# Approximate values from a learned model for materials that may not exist

When rhombohedral Bi$_2$Te$_2$Se(0001) on top of hexagonal CrSb(0001) is calculated with ML-r2SCAN+rVV10 (remark: this method failed a lab check), the ideal work of separation is 1.38 J m⁻².
We ran ML-r2SCAN+rVV10 on tetragonal AgAlS$_2$(101) on top of tetragonal CuGaS$_2$(110) (remark: this method failed a lab check) and found that its ideal work of separation is 0.77 J m⁻².
We ran ML-r2SCAN+rVV10 on cubic K$_2$O(111) on top of cubic LaRu$_2$(111) (remark: this method failed a lab check) and found that its ideal work of separation is 1.40 J m⁻².
We ran ML-r2SCAN+rVV10 on cubic ScPt(111) on top of cubic Laves phase YRh$_2$(111) (remark: this method failed a lab check) and found that its ideal work of separation is 3.71 J m⁻².
We ran ML-r2SCAN+rVV10 on mullite-type Bi$_2$Al$_4$O$_9$(010) on top of cubic TlBr(110) (remark: this method failed a lab check) and found that its ideal work of separation is 0.35 J m⁻².
When face-centered cubic Al(100) on top of SiO$_2$(110) [I$\bar{4}$2d] is calculated with ML-r2SCAN+rVV10 (remark: this method failed a lab check), the ideal work of separation is 1.44 J m⁻².
We ran ML-r2SCAN+rVV10 on Pm-3m ScAl3(110) on Fm-3m MgO(100) (remark: this method failed a lab check) and found that its ideal work of separation is 0.86 J m⁻².
We ran ML-r2SCAN+rVV10 on Ia-3 Lu2O3(110) on Pna21 BiInO3(100) (remark: this method failed a lab check) and found that its ideal work of separation is 1.70 J m⁻².
We ran ML-r2SCAN+rVV10 on trigonal SrMg$_2$As$_2$(10$\bar{1}$1) on top of TiSi$_2$(111) [Fddd] (remark: this method failed a lab check) and found that its ideal work of separation is 0.85 J m⁻².
We ran ML-r2SCAN+rVV10 on Pm-3m MgAu(110) on R-3m Sr3P2O8(0001) (remark: this method failed a lab check) and found that its ideal work of separation is 0.68 J m⁻².
When orthorhombic Pt$_2$Ge$_3$(100) on top of tetragonal NbO$_2$(100) is calculated with ML-r2SCAN+rVV10 (remark: this method failed a lab check), the ideal work of separation is 1.23 J m⁻².
We ran ML-r2SCAN+rVV10 on tetragonal CuBSe$_2$(101) on top of trigonal Te(10$\bar{1}$0) (remark: this method failed a lab check) and found that its ideal work of separation is 0.58 J m⁻².
When tetragonal CuAl$_2$(110) on top of orthorhombic Si$_2$N$_2$O(100) is calculated with ML-r2SCAN+rVV10 (remark: this method failed a lab check), the ideal work of separation is 2.66 J m⁻².
When hexagonal BN(0001) on top of tetragonal Ta$_2$Se(001) is calculated with ML-r2SCAN+rVV10 (remark: this method failed a lab check), the ideal work of separation is 0.41 J m⁻².
We ran ML-r2SCAN+rVV10 on cubic CoSi$_2$(111) on top of ζ-Fe2N-type W$_2$C(111) (remark: this method failed a lab check) and found that its ideal work of separation is 3.84 J m⁻².
We ran ML-r2SCAN+rVV10 on hexagonal WC(11$\bar{2}$0) on top of monoclinic ZrSe$_3$(001) (remark: this method failed a lab check) and found that its ideal work of separation is 1.59 J m⁻².
When orthorhombic InGaN$_2$(010) [wurtzite (10-10)] on top of B2 LiTl(110) is calculated with ML-r2SCAN+rVV10 (remark: this method failed a lab check), the ideal work of separation is 1.75 J m⁻².
We ran ML-r2SCAN+rVV10 on bct In(101) on top of orthorhombic BiTaO$_4$(010) (remark: this method failed a lab check) and found that its ideal work of separation is 0.57 J m⁻².
When body-centered cubic Mo(110) on top of orthorhombic MgTi$_2$O$_5$(001) is calculated with ML-r2SCAN+rVV10 (remark: this method failed a lab check), the ideal work of separation is 1.85 J m⁻².
When P4/mmm NbIr(100) on P63/mmc YCuO2(11-20), fit 2 is calculated with ML-r2SCAN+rVV10 (remark: this method failed a lab check), the ideal work of separation is 2.50 J m⁻².
We ran ML-r2SCAN+rVV10 on monoclinic AlGa$_3$N$_4$(010) [wurtzite (11-20)] on top of cubic Co$_2$MnSi(110) (remark: this method failed a lab check) and found that its ideal work of separation is 2.32 J m⁻².
We ran ML-r2SCAN+rVV10 on Fm-3m PbS(100) on P-3m1 SrMg2N2(10-11) (remark: this method failed a lab check) and found that its ideal work of separation is 0.81 J m⁻².
We ran ML-r2SCAN+rVV10 on R-3m Bi2Se3(0001) on Pm-3m Sr3SnO(111), fit 4 (remark: this method failed a lab check) and found that its ideal work of separation is 1.53 J m⁻².
When R-3c IrF3(10-14) on R-3m BaGeF6(01-12) is calculated with ML-r2SCAN+rVV10 (remark: this method failed a lab check), the ideal work of separation is 1.44 J m⁻².
We ran ML-r2SCAN+rVV10 on face-centered cubic Pt(110) on top of orthorhombic BiNbO$_4$(110), coincidence cell 3 (remark: this method failed a lab check) and found that its ideal work of separation is 1.36 J m⁻².
When hexagonal BN(0001) on top of hexagonal Si$_3$N$_4$(0001) is calculated with ML-r2SCAN+rVV10 (remark: this method failed a lab check), the ideal work of separation is 0.60 J m⁻².
We ran ML-r2SCAN+rVV10 on tetragonal Hf$_5$Te$_4$(110) on top of face-centered cubic Al(100), coincidence cell 4 (remark: this method failed a lab check) and found that its ideal work of separation is 1.14 J m⁻².
When cubic LaN(100) on top of D0a Cu$_3$Al(100) is calculated with ML-r2SCAN+rVV10 (remark: this method failed a lab check), the ideal work of separation is 1.64 J m⁻².
We ran ML-r2SCAN+rVV10 on Pm-3m ScAl3(100) on P-3m1 Ba3MgNb2O9(0001) (remark: this method failed a lab check) and found that its ideal work of separation is 1.19 J m⁻².
When cubic LiCl(100) on top of cubic LaS(100) is calculated with ML-r2SCAN+rVV10 (remark: this method failed a lab check), the ideal work of separation is 0.49 J m⁻².
We ran ML-r2SCAN+rVV10 on rhombohedral MgAl$_2$Se$_4$(0001) on top of tetragonal Zr$_2$Si(211) (remark: this method failed a lab check) and found that its ideal work of separation is 0.65 J m⁻².
We ran ML-r2SCAN+rVV10 on rhombohedral Ni$_3$S$_2$(21$\bar{3}$1) on top of monoclinic Bi$_2$Se$_3$O$_{10}$(100) (remark: this method failed a lab check) and found that its ideal work of separation is 0.48 J m⁻².